Machine-learning estimates, not calculations

ML-predicted r²SCAN+rVV10 run on NaCl-type TbAs(100) covered by hexagonal Cr₂AlC(10-10) finished: work of separation (WoS) = 1.36 J/m^2
ML-predicted r²SCAN+rVV10 run on tetragonal ThOSe(001) covered by orthorhombic SrBi₂Ta₂O₉(100) finished: work of separation (WoS) = 0.91 J/m^2
ML-predicted r²SCAN+rVV10 run on P-62m CaAgAs(10-10) on C2/c SrGa4O7(110) finished: work of separation (WoS) = 1.37 J/m^2
ML-predicted r²SCAN+rVV10 run on orthorhombic SrZnO₂(001) covered by hexagonal Dy(10-10) (remark: this method failed a lab check: work of separation) finished: work of separation (WoS) = 2.6 J/m^2
ML-predicted r²SCAN+rVV10 run on rhombohedral Y₆WO₁₂(10-11) covered by cubic HfRu(100) (remark: this method failed a lab check: work of separation) finished: work of separation (WoS) = 2.3 J/m^2
ML-predicted r²SCAN+rVV10 run on cubic ThN(111) covered by tetragonal NbTe₄(111) finished: work of separation (WoS) = 2.28 J/m^2
ML-predicted r²SCAN+rVV10 run on tetragonal InPS₄(100) covered by orthorhombic Cu₂GeTe₃(121) (remark: this method failed a lab check: work of separation) finished: work of separation (WoS) = 0.59 J/m^2
ML-predicted r²SCAN+rVV10 run on YVO₄(100) covered by W(110) (remark: this method failed a lab check: a work of adhesion's change between two substrates) finished: interfacial cleavage energy = 1.4 J/m^2
ML-predicted r²SCAN+rVV10 run on Pm-3m Ti3InN(111) on Pm-3m LaB6(111) finished: work of separation (WoS) = 3.52 J/m^2
ML-predicted r²SCAN+rVV10 run on cubic SnTe(110) covered by cubic SrHg(110) (remark: this method failed a lab check: work of separation) finished: work of separation (WoS) = 1.03 J/m^2
ML-predicted r²SCAN+rVV10 run on Pbcn FeAl3Si2(100) on Fm-3m Ir(110) finished: work of separation (WoS) = 5.04 J/m^2
ML-predicted r²SCAN+rVV10 run on cubic Sr₃SnO(100) covered by face-centered cubic Pt(111) finished: work of separation (WoS) = 2.73 J/m^2
ML-predicted r²SCAN+rVV10 run on I41/amd Sn(110) on Fddd SrN6(011) (remark: this method failed a lab check: work of separation) finished: work of separation (WoS) = 0.3 J/m^2
ML-predicted r²SCAN+rVV10 run on NaCl-type NaI(100) covered by cubic YNiBi(100) finished: work of separation (WoS) = 0.88 J/m^2
ML-predicted r²SCAN+rVV10 run on Si₂N₂O(010) covered by Cu(111) (remark: this method failed its lab check) finished: interfacial cleavage energy = 1.77 J/m^2
ML-predicted r²SCAN+rVV10 run on rhombohedral PdCoO₂(01-15) covered by CrB-type TaB(111) finished: work of separation (WoS) = 3.98 J/m^2
ML-predicted r²SCAN+rVV10 run on PbFCl-type LaSF(001) covered by hexagonal Tm(10-10) (remark: this method failed a lab check: work of separation) finished: work of separation (WoS) = 1.77 J/m^2
ML-predicted r²SCAN+rVV10 run on tetragonal PrOI(001) covered by α-Ge₃N₄(10-10) finished: work of separation (WoS) = 0.34 J/m^2
ML-predicted r²SCAN+rVV10 run on HfC(001) covered by Ni(111) (remark: this method has passed no lab check, and failed one on pairs that react) finished: interfacial cleavage energy = 3.12 J/m^2
ML-predicted r²SCAN+rVV10 run on R-3m HgIn(01-12) on C2/m Pt3Si(11-1) finished: work of separation (WoS) = 2.34 J/m^2
ML-predicted r²SCAN+rVV10 run on orthorhombic PtGe₂(010) covered by tetragonal Ti₅Se₄(110) finished: work of separation (WoS) = 1.06 J/m^2
ML-predicted r²SCAN+rVV10 run on F-43m GaP(110) on Fddd SrN6(001) finished: work of separation (WoS) = 0.59 J/m^2
ML-predicted r²SCAN+rVV10 run on hexagonal TaSi₂(0001) covered by rhombohedral Bi₄Se₃(0001) finished: work of separation (WoS) = 0.95 J/m^2
ML-predicted r²SCAN+rVV10 run on trigonal La₂O₂S(0001) covered by A15 W(100) (remark: this method failed a lab check: work of separation) finished: work of separation (WoS) = 2.02 J/m^2